# Neural-network predictions for possibly hypothetical materials

According to ML-HSE06, interstitial Ge in Ca3GeO (space group Pm-3m) (remark: further charges may be stable) has a transition level below conduction band (0/-1) of 0.04 eV.
At the ML-r2SCAN+rVV10 with HSE06 band edges level, interstitial H in Ba2GaSiN (space group P21/m) (in the growth that favours it most) (remark: further charges may be stable) shows a formation energy with Fermi level at valence band top (charge 0) of 0.56 eV.